Machine-learning estimates, not calculations

## tetragonal TaRu(101) grown on tetragonal HfSiO₄(110)
surrogate r2SCAN+rVV10 results
remark: this method failed a lab check: work of separation
interfacial work of separation: 1.96 J m-2